Surrogate-model predictions

[ML-HSE] alpha-alumina, aluminum vacancy defect next to a substitutional manganese impurity at the aluminum site (remark: shallow levels aren't counted): (2-/3-) CTL above the VBM = 3.57 eV